Estimates, from a fitted model

# ML-estimated Hill shear modulus [GPa]; ML-estimated volume per atom [Å³ per atom]; ML-estimated Debye temperature Θ_D [kelvins]
Yb4Ge3 | 30.5 24.0 210
NbFe9Pd3 | 70 13.30 378
AgHgGaSe3 | 16.9 25.6 173
CrS3 | 37.3 17.48 374
Tm1.73Ca3.27Ge4 | 40.2 24.3 299
GaSiB4Pt6 | 62 12.15 263
HfRh2 | 86 15.79 297
Ti2AlSi0.3N0.7 | 113 13.57 666
HfN2 | 191 9.93 560
Mg3Mn2Ga18 (Fd-3m) | 34.4 17.50 282
La0.36Gd0.64 | 18.5 34.4 159
Os0.69Pt0.31 | 197 14.27 401
InPd3 | 49.8 15.71 270
Hf3AlB2 | 116 14.96 416
KCo2C2 | 31.1 16.37 337
Cu2P3 (Fmmm) | 49.9 15.94 384